Neural-network predictions for possibly hypothetical materials

1. AgGaO2 [I41/amd, tetragonal]: ML-r2SCAN+U shear elastic modulus 45 GPa
2. Na24Er7GaBr48 [P-1, triclinic]: ML-r2SCAN+rVV10 shear elastic modulus 10 GPa
3. Sc4Cu3Sn [P4/mmm, tetragonal]: ML-r2SCAN meta-GGA shear elastic modulus 41 GPa
4. SrHf(PO4)2 [I4132, cubic]: ML-r2SCAN meta-GGA shear elastic modulus 45 GPa
5. SrLa2Te3 [Immm, orthorhombic]: ML-r2SCAN+rVV10 shear elastic modulus 26 GPa
6. Ru2CuSn [Pm, monoclinic]: ML-r2SCAN meta-GGA shear elastic modulus 78 GPa
7. Sr3Rh8Ge7Ga [P4mm]: ML-r2SCAN meta-GGA shear elastic modulus 56 GPa
8. MoRh5Ga4 [P4/mmm, tetragonal]: ML-r2SCAN+rVV10 shear elastic modulus 101 GPa